Estimates, from a fitted model

For each compound: ML-estimated volume per atom [Å³]; ML-estimated highest phonon frequency [cm^-1]; ML-estimated enthalpy of formation [eV per atom]; ML-estimated compression modulus [GPa]; ML-estimated thermal conductivity [W/(m K)]
Na2PbO3 | 12.94, 489, -1.49, 76, 2.90
La$_2$Zn$_3$Cu$_9$Sb$_7$ | 19.38, 210, -0.36, 82, 16.5
CeAg4P3 | 18.74, 318, -0.43, 82, 4.42
PdTe$_4$Rh | 23.6, 211, -0.35, 64, 17.5
SrPr$_2$NiO$_5$ | 14.19, 724, -2.98, 123, 2.38
Ti$_{0.85}$V$_{0.15}$O$_3$ | 13.63, 1025, -2.42, 57, 3.05
KRb2VO4 | 19.32, 863, -2.34, 32.8, 1.04
ScH2InO4 | 9.80, 1945, -2.23, 122, 4.57